Source of all values: a machine-learned model estimating the named method's output, not calculations or measurements. Some random noise has been added.

Modelling the nearest-neighbour configuration of Mo at a site normally held by Si and Sc on the Si sublattice in Si (Fd-3m) with surrogate HSE06, one finds that the binding energy (drop in energy from two distant neutral defects to one neutral pair) is 2.6 eV.
Estimated incremental interstitial binding energy for an extra Zn atom between lattice sites attached to the As3V complex in Ge (remark: all defects neutral) (surrogate HSE06): about 4.1 eV.
Note on the nearest-neighbour pair of substitutional N on the Si site and an extra vanadium atom between lattice sites in Si: pair dissociation energy (energy needed to split the neutral pair into isolated neutral defects) with surrogate HSE06 is about 2.5 eV.
For reference, the surrogate HSE06 pair dissociation energy (energy needed to split the neutral pair into isolated neutral defects) for a defect pair in Ge (Fd-3m) with substitutional Nb on the Ge site next to one O atom in an interstitial position is about 2.03 eV.
When the nearest-neighbour pair of a single Ca atom replacing Ge and the Co interstitial in SiGe, ordered as zinc blende (the real alloy is random) (remark: all defects neutral) is treated with surrogate HSE06, the defect-pair binding energy is about 2.4 eV.
In this work, the sequential binding energy (energy with which the preformed neutral cluster holds one further neutral interstitial) for the Zr interstitial trapped by the Te3V cluster in germanium at the surrogate HSE06 level is about 1.8 eV.
Within the surrogate HSE06 approximation, the interstitial trapping energy for a single Zn interstitial held at a vacant site bordered by one S in substitutional positions in silicon (remark: all defects neutral) takes the value 4.3 eV.
